Estimates, from a fitted model

# ML-estimated band gap [eV]
Fe(BrO<sub>3</sub>)<sub>3</sub>: 2.5
Eu<sub>0.9</sub>Sr<sub>0.1</sub>Ga<sub>2</sub>Se<sub>4</sub>: 2.2
Nd<sub>0.1</sub>In<sub>0.9</sub>As: 0.52
AsPd3ClO4: 1.8
ScCsS<sub>2</sub>: 3.2
Sn<sub>0.23</sub>Ge<sub>0.77</sub>Se: 1.0
Na<sub>2</sub>ZnGe<sub>1.96</sub>Si<sub>0.04</sub>Se<sub>6</sub>: 2.4
In<sub>2</sub>Cu<sub>2</sub>Cl<sub>6</sub>: 2.4
C<sub>6</sub>INCl<sub>4</sub>: 2.8
Zn<sub>2</sub>GeS<sub>4</sub> (I-4): 3.2
Tl<sub>4</sub>SnO<sub>4</sub>: 2.1
AgNb<sub>2</sub>SbS<sub>10</sub>: 1.6
Cd<sub>2</sub>Hg<sub>2</sub>P<sub>2</sub>Se<sub>7</sub>S: 2.0
CuIn<sub>0.16</sub>Al<sub>0.84</sub>O<sub>2</sub> (Pna2<sub>1</sub>): 2.3
Pb0.94Ag0.06Se: 0.30
SrSO<sub>3</sub> (strontium sulfite): 5.8
AsAg<sub>2</sub>I<sub>3</sub>O<sub>11</sub>: 3.1
SrAg2IF3: 3.3
Mn<sub>3</sub>FeWO<sub>9</sub> (P6<sub>3</sub>): 1.5
Pb0.9Sr0.1F2: 5.6
Zn0.7S0.22Ga0.78P0.3: 1.6
PRuSe: 1.1
ErAs<sub>4</sub>P<sub>3</sub>: 0.67
RbEuGeS4: 1.7
Mo<sub>0.4</sub>W<sub>0.6</sub>S<sub>2</sub>: 2.0
CoSe<sub>3</sub>P: 1.4
Rb<sub>3</sub>Y<sub>4</sub>Ti<sub>6</sub>ClO<sub>19</sub>: 3.3
BaNaIn<sub>2</sub>HS<sub>5</sub>: 2.8
Ca2ZnCu2(SO)2: 2.8
SbMnVO<sub>5</sub>: 1.8
NiO0.5F0.5: 3.3
Ga<sub>4</sub>GeSe<sub>7</sub>: 2.5